Properties predicted by machine learning for known or invented materials (not calculations)

Formula & Symmetry & System & Method & Remark & Result \\
\hline
Ni (111)/NiSi2 (111) (fluorite structure) interface & - & - & ML-r2SCAN+rVV10 & this method failed a lab check & contact angle (CA) 57 degrees \\
GdY3O6 & C2 & interstitial O, in the growth that favours it most & ML-r2SCAN with HSE06 band edges & further charges may be stable & defect formation energy of the +1 charge state for EF at the valence band edge 1.51 eV \\
Rb2Cr2OSe2F2 & #139 & - & ML-r2SCAN & - & largest sphere-integrated spin magnetic moment 2.69 μB \\
CuZn(SeO4)2 & #14 & - & ML-r2SCAN shifted to the HSE06 gap & - & refractive index for 589 nm light polarised parallel to the c-axis 1.84 \\